ML-r2SCAN+rVV10 predicts that SrCa5S6 (space group C2/m) has an elastic constant (C66) of 41 GPa. ML-DFT-r2SCAN gives AgSi (space group Cmmm) an elastic constant (C66) of 27 GPa. ML-DFT-r2SCAN gives MnNi9Bi2 (space group I4_1/amd) an elastic constant (C66) of 75 GPa. ML-r2SCAN+rVV10 predicts that Rb2Sc2Sb2S (space group I4/mmm) has an elastic constant (C66) of 33 GPa. ML-DFT-r2SCAN predicts that TiVFeNi6Pt3 (space group C2) has an elastic constant (C66) of 132 GPa. ML-DFT-r2SCAN predicts that SrCa3Si2 (space group P21/m) has an elastic constant (C66) of 29 GPa. ML-DFT-r2SCAN gives Ni2Rh3Ru2 (space group P-1) an elastic constant (C66) of 159 GPa. ML-r2SCAN+rVV10 predicts that La5IrS4 (space group I4/m) has an elastic constant (C66) of 42 GPa.